C4 Cs1 F9 O3 S1 (space group P4/nmm) by ML-r2SCAN+rVV10 shifted to the HSE06 gap => refractive index at 589 nm 1.49
NaAlPo2 (space group I4/mcm) by ML-r2SCAN+rVV10 shifted to the HSE06 gap => refractive index at 589 nm 3.61
intermetallic Ra6TmAgSn4 (space group Cc) by ML-r2SCAN shifted to the HSE06 gap => refractive index at 589 nm 3.50
Bi1 Mo1 O11 Pd1 Sn1 Sr3 (space group P-1) by ML-r2SCAN shifted to the HSE06 gap => refractive index at 589 nm 2.69
potassium thallium ruthenium oxide KTlRuO4 (space group P-1) by ML-r2SCAN+rVV10 shifted to the HSE06 gap => refractive index at 589 nm 2.48
F4 K2 O1 Se1 (space group Cmcm) by ML-r2SCAN+rVV10 shifted to the HSE06 gap => refractive index at 589 nm 1.56
lithium strontium cobalt nitride LiSr2Co2N3 (space group C2/c) by ML-r2SCAN shifted to the HSE06 gap => refractive index at 589 nm 3.48
Cs1 Li2 O4 Ti1 Tl1 (space group P-1) by ML-r2SCAN+rVV10 shifted to the HSE06 gap => refractive index at 589 nm 2.00
sodium molybdenum oxide NaMoO2 (space group R-3m) by ML-r2SCAN shifted to the HSE06 gap => refractive index at 589 nm 2.28
Cr1 K1 S1 Se1 (space group R3m) by ML-r2SCAN shifted to the HSE06 gap => refractive index at 589 nm 2.91
Rb3Sr2PaTe6 (space group C2/m) by ML-r2SCAN+rVV10 shifted to the HSE06 gap => refractive index at 589 nm 2.56
francium silver zinc fluoride FrAg2ZnF5 (space group Immm) by ML-r2SCAN shifted to the HSE06 gap => refractive index at 589 nm 1.69
Ag1 As2 S8 Ta1 (space group P-3m1) by ML-r2SCAN shifted to the HSE06 gap => refractive index at 589 nm 3.15
calcium samarium magnesium bromide CaSm2Mg3Br14 (space group R-3m) by ML-r2SCAN shifted to the HSE06 gap with spin–orbit coupling => refractive index at 589 nm 1.86
In1 S5 Se1 Ta1 (space group P-1) by ML-r2SCAN shifted to the HSE06 gap => refractive index at 589 nm 3.47
potassium copper platinum sulfide KCuPtS3 (space group P63/mcm) by ML-r2SCAN shifted to the HSE06 gap => refractive index at 589 nm 3.52
intermetallic FrRbZnSn (space group P21/m) by ML-r2SCAN shifted to the HSE06 gap => refractive index at 589 nm 3.81
strontium indium sulfide Sr2In2S5 (space group P21/c) by ML-r2SCAN+rVV10 shifted to the HSE06 gap => refractive index at 589 nm 2.45
CaH2 (space group Cc) by ML-r2SCAN shifted to the HSE06 gap => refractive index at 589 nm 2.03
B1 Fe1 O6 Pu1 (space group P-31c) by ML-r2SCAN+U shifted to the HSE06 gap => refractive index at 589 nm 2.63
bismuth lutetium tin oxide BiLuSnO6 (space group P42nm) by ML-r2SCAN shifted to the HSE06 gap => refractive index at 589 nm 2.21
Cd1 O5 Te2 (space group P1) by ML-r2SCAN+U shifted to the HSE06 gap => refractive index at 589 nm 2.11
As8 Ba9 Cd4 O34 (space group P21/c) by ML-r2SCAN shifted to the HSE06 gap => refractive index at 589 nm 1.80
TiHSeBr (space group R3m) by ML-r2SCAN+rVV10 shifted to the HSE06 gap => refractive index at 589 nm 3.59
O12 V2 Zn5 (space group P-1) by ML-r2SCAN shifted to the HSE06 gap => refractive index at 589 nm 1.97
strontium nickel cobalt fluoride SrNiCo2F8 (space group P2/m) by ML-r2SCAN+U shifted to the HSE06 gap => refractive index at 589 nm 1.53
potassium erbium bis(sulfate) (space group P2/c) by ML-r2SCAN shifted to the HSE06 gap => refractive index at 589 nm 1.64
Ba2BiCuO6 (space group P21/c) by ML-r2SCAN shifted to the HSE06 gap => refractive index at 589 nm 3.19
barium indium selenide BaIn2Se4 (space group P21/m) by ML-r2SCAN+rVV10 shifted to the HSE06 gap => refractive index at 589 nm 2.89
Lu2 Mn1 Na5 O9 Pr2 (space group C2/c) by ML-r2SCAN+U shifted to the HSE06 gap => refractive index at 589 nm 1.95
Ba8 S12 Se1 Te3 Zr4 (space group P-1) by ML-r2SCAN shifted to the HSE06 gap with spin–orbit coupling => refractive index at 589 nm 3.07
lithium terbium yttrium telluride Li2TbYTe4 (space group Cm) by ML-r2SCAN+rVV10 shifted to the HSE06 gap => refractive index at 589 nm 3.14